Rough figures, taken from calculations and perturbed at random

| compound | symmetry | system | theory | remark | result |
|---|---|---|---|---|---|
| monoclinic gallium(III) oxide | - | defect pair of a Ca substitutional on Ga and an Al substitutional on Ga | approximate HSE06 | - | (+1/0) defect level above the top of the valence band 0.49 eV |
| baddeleyite (zirconium dioxide) | - | defect pair of a Ti substitutional on Zr and a Sc substitutional on Zr | approximate HSE06 | the host may rearrange around Sc_Zr–Ti_Zr(+1) | binding energy of the complex (isolated defects minus complex) for Sc_Zr^0 + Ti_Zr^+1 -> (Sc_Zr–Ti_Zr)^+1 0.2 eV |
| alpha-aluminum oxide | R-3c | defect pair of a Hf substitutional on Al and a Ge substitutional on Al | approximate HSE06 | some electrons of Ge_Al–Hf_Al(-4) may be the host's own; Ge_Al–Hf_Al(-4) may not be converged; the host may rearrange around Ge_Al–Hf_Al(-4); some electrons of Ge_Al(-3) may be the host's own | binding energy of the complex (isolated defects minus complex) for Ge_Al^-3 + Hf_Al^-1 -> (Ge_Al–Hf_Al)^-4 1.12 eV |
| α-quartz silica | - | defect pair of a N substitutional on O and a C substitutional on Si | approximate HSE06 | - | binding energy of the complex (isolated defects minus complex) for neutral pair from neutral constituents 0.73 eV |
| hexagonal boron nitride | - | defect pair of a Mg substitutional on B and a C substitutional on N | approximate HSE06 | C_N–Mg_B(-1) has rearranged away from the named sites | (0/−1) defect level above the top of the valence band 2.63 eV |
| HfZrO4 | Pc | La on Hf's site next to interstitial H, an ordered alloy | approximate HSE06 | - | (+1/0) defect level above the top of the valence band 0.65 eV |
| antiferrodistortive STO | - | defect pair of a Ti monovacancy and a F substitutional on O | approximate HSE06 | sensitive to the host's soft mode; the perfect host can distort, which the reference lacks; the host may rearrange around F_O–v_Ti(0); F_O–v_Ti can rearrange into a lower defect; the host may rearrange around v_Ti(0); v_Ti can rearrange into a lower defect | binding energy of the complex (isolated defects minus complex) for neutral pair from neutral constituents 2.88 eV |
| wurtzite aluminum nitride | P63mc | defect pair of a Sc substitutional on Al and a Ca substitutional on Al | approximate HSE06 | - | binding energy of the complex (isolated defects minus complex) for Ca_Al^+1 + Sc_Al^0 -> (Ca_Al–Sc_Al)^+1 -0.2 eV |